ML estimates for materials that may not exist (not calculations):

InSnV2O6 in P1 / ML-r2SCAN+U / mh* 5.9 m0